Surrogate-model predictions

P63/mmc Co(10-11) on Fm-3m CoSi2(111) | estimated r2SCAN+rVV10 | work per unit area to separate the interface into two free surfaces: 3.92 J m-2
Fm-3m Pt(100) on I4/mcm Pt3Ge(101) | estimated r2SCAN+rVV10 | work per unit area to separate the interface into two free surfaces: 3.74 J m-2
Pb(001) on Zr-ended SrZrO3(010) (orthorhombic perovskite structure) | estimated r2SCAN+rVV10 (remark: this method failed a lab check: a work of adhesion's change between two substrates) | reversible work per unit area to separate the interface into two free surfaces: 0.61 J m-2
Pm-3m FeCo(110) on P-3m1 SrZn2P2(0001) | estimated r2SCAN+rVV10 (remark: this method failed a lab check: work of separation) | work per unit area to separate the interface into two free surfaces: 2.33 J m-2
tetragonal HfSiS (001)/cubic LaCd (100) interface | estimated r2SCAN+rVV10 | work per unit area to separate the interface into two free surfaces: 1.65 J m-2
orthorhombic AuSn₄ (110)/tetragonal CdZnTe₂ (100) [zincblende (110)] interface | estimated r2SCAN+rVV10 (remark: this method failed a lab check: work of separation) | work per unit area to separate the interface into two free surfaces: 0.62 J m-2
I-42d AgGaSe2(110) on R-3m CdCl2(0001) | estimated r2SCAN+rVV10 | work per unit area to separate the interface into two free surfaces: 0.17 J m-2
rhombohedral Ti₅Al₂C₃ (0001)/cubic YAg (111) interface | estimated r2SCAN+rVV10 | work per unit area to separate the interface into two free surfaces: 3.01 J m-2
cubic LuPd (100)/trigonal MgAl₂C₂ (101̄1) interface | estimated r2SCAN+rVV10 (remark: this method failed a lab check: work of separation) | work per unit area to separate the interface into two free surfaces: 2.42 J m-2
cubic V (100)/orthorhombic TaB (111) interface | estimated r2SCAN+rVV10 | work per unit area to separate the interface into two free surfaces: 4.97 J m-2
hexagonal Zr₂InN (0001)/orthorhombic CuTe (001) interface | estimated r2SCAN+rVV10 | work per unit area to separate the interface into two free surfaces: 2.39 J m-2
tetragonal In (001)/rhombohedral Ga₃PO₇ (112̄0) interface | estimated r2SCAN+rVV10 (remark: this method failed a lab check: work of separation) | work per unit area to separate the interface into two free surfaces: 1.53 J m-2